Surrogate-model predictions

NbP (101)/fcc Co (100) interface
functional: surrogate r2SCAN+rVV10
W_sep: 4 J/m²

TaAs (001)/ScSe (100) interface
functional: surrogate r2SCAN+rVV10
W_sep: 2 J/m²

Pm-3m LaMg(110) on P63/mmc Cd(10-10)
functional: surrogate r2SCAN+rVV10
W_sep: 1.7 J/m²

LaPd₃ (100)/TiSi₂ (111) (Fddd) interface
functional: surrogate r2SCAN+rVV10
W_sep: 3.6 J/m²

Ta₃AlC₂ (0001)/TaRu (110) interface
functional: surrogate r2SCAN+rVV10
W_sep: 5.4 J/m²

AlB2-type YSi₂ (10-10)/Mo₂N (100) interface
functional: surrogate r2SCAN+rVV10
W_sep: 3.4 J/m²

Ti₂N (210)/HoTl (111) interface
functional: surrogate r2SCAN+rVV10
W_sep: 2.7 J/m²

CuZn (110) bonded to MoSi₂ (101) (molybdenum disilicide structure)
functional: surrogate r2SCAN+rVV10
remark: this method has passed no lab check, and failed one on pairs that react
W_sep: 3 J/m²

Be(0001) on RuO2(101) (rutile structure)
functional: surrogate r2SCAN+rVV10
remark: this method has passed no lab check, and failed one on pairs that react
W_sep: 4.1 J/m²

Cu₃TaTe₄ (100)/AlAs (110) interface
functional: surrogate r2SCAN+rVV10
W_sep: 0.5 J/m²

RbAgO (110)/SrMg₂Bi₂ (10-11) interface
functional: surrogate r2SCAN+rVV10
W_sep: 0.7 J/m²

Pd (111)/CoGa₃ (001) interface
functional: surrogate r2SCAN+rVV10
W_sep: 3.8 J/m²

P4/mmm CoPt(101) on Im-3m Li(110)
functional: surrogate r2SCAN+rVV10
W_sep: 2.7 J/m²

Ni₃C (11-23)/hexagonal Co (0001) interface
functional: surrogate r2SCAN+rVV10
W_sep: 4.4 J/m²

LuRh₂ (111)/ZnSiN₂ (100) interface
functional: surrogate r2SCAN+rVV10
remark: this method failed a lab check: work of separation
W_sep: 2.8 J/m²

Hf₅Te₄ (110)/CaP (10-10) interface
functional: surrogate r2SCAN+rVV10
remark: this method failed a lab check: work of separation
W_sep: 1.6 J/m²

Lu₂O₃ (100)/KCl (100) interface
functional: surrogate r2SCAN+rVV10
W_sep: 0.9 J/m²

P63/mmc Pt2Si3(10-10) on Fddd TiSi2(111)
functional: surrogate r2SCAN+rVV10
W_sep: 2.3 J/m²

Pb (111)/ZnSiO₃ (100) interface
functional: surrogate r2SCAN+rVV10
remark: this method failed a lab check: work of separation
W_sep: 1 J/m²

Fm-3m Ag(111) on Pm-3m YbHg(111)
functional: surrogate r2SCAN+rVV10
W_sep: 1.9 J/m²

ScTaO₄ (11-1)/HgCdO₂ (100) interface
functional: surrogate r2SCAN+rVV10
W_sep: 1.6 J/m²

Fm-3m SrO(100) on Pm-3m Na3OCl(100)
functional: surrogate r2SCAN+rVV10
W_sep: 0.6 J/m²

P42/mnm RuO2(100) on Pnnm CuSe2(101)
functional: surrogate r2SCAN+rVV10
W_sep: 0.6 J/m²

bcc W (110)/Ag₂BaGeS₄ (110) interface
functional: surrogate r2SCAN+rVV10
remark: this method failed a lab check: work of separation
W_sep: 1.9 J/m²

P-3m1 Ag2F(10-10) on I-42d AgAlS2(101)
functional: surrogate r2SCAN+rVV10
remark: this method failed a lab check: work of separation
W_sep: 1.3 J/m²

Be (0001) bonded to SnO (001) (litharge structure)
functional: surrogate r2SCAN+rVV10
remark: this method failed a lab check: a work of adhesion's change between two substrates
W_sep: 0.5 J/m²

Sc(0001) on SrO-ended SrTiO3(001) (cubic perovskite structure)
functional: surrogate r2SCAN+rVV10
remark: this method failed a lab check: a work of adhesion's change between two substrates
W_sep: 1.7 J/m²

Be (0001) bonded to BaO (001) (rock salt structure)
functional: surrogate r2SCAN+rVV10
remark: this method failed a lab check: a work of adhesion's change between two substrates
W_sep: 0.7 J/m²

P63/mmc MnSb(10-10) on P21/m NbSe3(001)
functional: surrogate r2SCAN+rVV10
W_sep: 0.8 J/m²

Pt(001) on Si-ended Ti3SiC2(0001) (312 MAX structure)
functional: surrogate r2SCAN+rVV10
remark: this method has passed no lab check, and failed one on pairs that react
W_sep: 5.6 J/m²

I4/mcm Ta2Si(211) on Pm-3m KMnF3(111)
functional: surrogate r2SCAN+rVV10
remark: this method failed a lab check: work of separation
W_sep: 1.8 J/m²

HfH₂ (101)/CaMg₂Bi₂ (0001) interface
functional: surrogate r2SCAN+rVV10
remark: this method failed a lab check: work of separation
W_sep: 1 J/m²